A machine-learned model estimated all of the following values to approximate the stated functional; they are not calculations or measurements. Some random noise has been added.

The table lists the ML-predicted HSE06 association energy (energy released on pairing, with all species neutral) for the first-neighbour pair formed by the Ni_Ga substitutional defect and the In vacancy in In0.5Ga0.5As, with In and Ga in alternate (001) planes (the real alloy is mostly random) as 0.06 eV.
[ML-predicted r2SCAN+rVV10] The relaxed separation energy per unit area for TiN(001) deposited over O at a coverage of 0.40 ML on MoSi2(001) (molybdenum disilicide structure) (remark: this method has passed no lab check, and failed one on pairs that react) is 3.0 J/m².
Using ML-predicted HSE06, we find that the neutral binding energy (referenced to the two isolated neutral defects, positive if pairing is favoured) for the first-neighbour pair formed by Li at an interstitial site and a single Mo atom replacing Al in rhombohedral LaAlO3 is 0.50 eV.
Entry for the vanadium-on-Ga substitution as a nearest neighbour of a single Sb atom replacing N in GaN (P63mc) (remark: all defects neutral): ML-predicted HSE06 defect-defect binding energy = 0.9 eV.
ML-predicted r2SCAN puts the segregation energy (dopant energy at the best interface site minus that inside the semiconductor) for the N interstitial sitting between the YGe film and the SiGe(001) surface (remark: an idealized interface) at -2.55 eV.
The value we adopt for the ML-predicted r2SCAN relaxed adhesion energy (work per area to split the interface, minimized over which surface keeps the impurity) of TiN(001) bonded to C-ended W2C(110) (ζ-Fe2N structure) with N at 8.8 atoms per nm² in between (remark: not checked against measurements) is about 1.2 J/m².
The ML-predicted HSE06 number for the neutral-pair binding energy (positive when the pair is more stable than its separate neutral parts) of the B vacancy as a nearest neighbour of a single Cr atom replacing B in BN (P63/mmc) is 3.2 eV.
The table lists the ML-predicted HSE06 defect-pair binding energy for Be at a site normally held by W and the Te_Se substitutional defect on neighbouring sites in WSe2 (P63/mmc) (remark: all defects neutral) as 0.6 eV.
